Estimated by a model fitted to DFT

{"formula": "orthorhombic Pb3O4(100)/orthorhombic Ag2BaSnS4(001) interface", "xc": "ML-r2SCAN+rVV10", "work of separation (WoS) [J m⁻²]": 0.39}
{"formula": "orthorhombic YSi(010)/orthorhombic Y3Ge5(001) interface", "xc": "ML-r2SCAN+rVV10", "work of separation (WoS) [J m⁻²]": 2.05}
{"formula": "Pm-3m VTc(110) on Fd-3m Bi2Ru2O7(110)", "xc": "ML-r2SCAN+rVV10", "work of separation (WoS) [J m⁻²]": 3.79}
{"formula": "NbN(110)–Au(001) interface", "xc": "ML-r2SCAN+rVV10", "remark": "this method has passed no lab check, and failed one on pairs that react", "interfacial cleavage energy [J m⁻²]": 2.54}
{"formula": "cubic Cu(100)/orthorhombic FeSi2(010) interface", "xc": "ML-r2SCAN+rVV10", "remark": "this method failed a lab check: work of separation", "work of separation (WoS) [J m⁻²]": 2.45}
{"formula": "Pbcn W2C(111) on I4/m Ta4N5(001)", "xc": "ML-r2SCAN+rVV10", "work of separation (WoS) [J m⁻²]": 3.92}
{"formula": "MgSiN2(100)–Cu(001) interface", "xc": "ML-r2SCAN+rVV10", "remark": "this method failed its lab check", "interfacial cleavage energy [J m⁻²]": 1.92}
{"formula": "rhombohedral Pd20Te7(11-20)/tetragonal Pt2Si(101) interface", "xc": "ML-r2SCAN+rVV10", "work of separation (WoS) [J m⁻²]": 2.44}
{"formula": "cubic Th(110)/tetragonal TiAl3(101) interface", "xc": "ML-r2SCAN+rVV10", "work of separation (WoS) [J m⁻²]": 2.72}
{"formula": "monoclinic HfZrO4(001) [ferroelectric hafnia (100)]/cubic GeTe(110) interface", "xc": "ML-r2SCAN+rVV10", "work of separation (WoS) [J m⁻²]": 0.45}
{"formula": "Cmcm ZrSi2(001) on I4/mcm CuAl2(211)", "xc": "ML-r2SCAN+rVV10", "work of separation (WoS) [J m⁻²]": 2.32}
{"formula": "Pnma CaSnO3(010) on Pnma PrScO3(100)", "xc": "ML-r2SCAN+rVV10", "work of separation (WoS) [J m⁻²]": 1.76}
{"formula": "P-3m1 CaI2(0001) on P4/nmm WO3(001)", "xc": "ML-r2SCAN+rVV10", "work of separation (WoS) [J m⁻²]": 0.17}
{"formula": "orthorhombic YF3(101)/trigonal HfSe2(0001) interface", "xc": "ML-r2SCAN+rVV10", "work of separation (WoS) [J m⁻²]": 0.24}
{"formula": "cubic HfW2(100)/tetragonal Ag2ZnSnS4(001) interface", "xc": "ML-r2SCAN+rVV10", "remark": "this method failed a lab check: work of separation", "work of separation (WoS) [J m⁻²]": 3.56}
{"formula": "cubic Mo(110)/tetragonal Ga2AsP(100) [zincblende (110)] interface", "xc": "ML-r2SCAN+rVV10", "remark": "this method failed a lab check: work of separation", "work of separation (WoS) [J m⁻²]": 2.9}